YNiTiS5 [P-1] was studied in ML-hybrid DFT (HSE06), where its estimated energy band gap equals 0.5 eV.
Within ML-hybrid DFT (HSE06), Lu5Si3Pd3Au [Immm] is found to have an estimated energy band gap of 0.0 eV.
RbLiCdS2 [P3m1] was studied in ML-hybrid DFT (HSE06), where its estimated energy band gap equals 2.7 eV.
Within ML-hybrid DFT (HSE06), RbNaCoMnSe3 [Pccn] is found to have an estimated energy band gap of 2.2 eV.
CaBi2Nb2O9 [Fmm2] was studied in ML-hybrid DFT (HSE06), where its estimated energy band gap equals 3.7 eV.
Within ML-hybrid DFT (HSE06), Sr3Ca3AlRu2O12 [C2/m] is found to have an estimated energy band gap of 0.3 eV.
NaK3AsO3N [P213] was studied in ML-hybrid DFT (HSE06), where its estimated energy band gap equals 3.7 eV.
Within ML-hybrid DFT (HSE06), Ca3CrNbO7 [I4mm] is found to have an estimated energy band gap of 2.3 eV.
Within ML-hybrid DFT (HSE06), NaScTe2 [R-3m] is found to have an estimated energy band gap of 1.4 eV.
Ag2CaHgAl6Si6O24 [P-3] was studied in ML-hybrid DFT (HSE06), where its estimated energy band gap equals 3.9 eV.
Within ML-hybrid DFT (HSE06), NbMoO2 [Cmc21] is found to have an estimated energy band gap of 0.0 eV.
Within ML-hybrid DFT (HSE06), CePu2Th3Se12 [P-1] is found to have an estimated energy band gap of 0.9 eV.
Si13H4F5Ba [P-1] was studied in ML-hybrid DFT (HSE06), where its estimated energy band gap equals 1.7 eV.
Within ML-GW (G0W0 from r2SCAN), BaTb2S4 [Pnma] (remark: 4f levels left out) is found to have an estimated energy band gap of 3.2 eV.
Within ML-HSEsol, Ba3(BTe3)As [P63/mmc] is found to have an estimated energy band gap of 1.7 eV.
Within ML-hybrid DFT (HSE06), MgTi2O2(PO4)2 [P21/c] is found to have an estimated energy band gap of 5.0 eV.
Within ML-G0W0 with spin-orbit coupling, PbTi7O16 [Immm] is found to have an estimated energy band gap of 3.0 eV.
La4Ga9Ni9Ru10 [I4/mmm] was studied in ML-hybrid DFT (HSE06), where its estimated energy band gap equals 0.0 eV.
Within ML-hybrid DFT (HSE06), C17H18O2 [P21] is found to have an estimated energy band gap of 4.2 eV.
CoCd2O3 [Immm] was studied in ML-hybrid DFT (HSE06), where its estimated energy band gap equals 1.1 eV.
Rb2Ti2Be2Cu4Sn2Se13 [P21] was studied in ML-DD-RSH-CAM with spin-orbit coupling, where its estimated energy band gap equals 2.3 eV.
ordered Al0.5Ga0.5Cl3 [C2] was studied in ML-hybrid DFT (HSE06), where its estimated energy band gap equals 5.3 eV.
Within ML-hybrid DFT (HSE06), Tl3CdIn5GeP10 [C2/c] is found to have an estimated energy band gap of 0.7 eV.
Ag2Te2Se3 [P-1] was studied in ML-hybrid DFT (HSE06), where its estimated energy band gap equals 0.0 eV.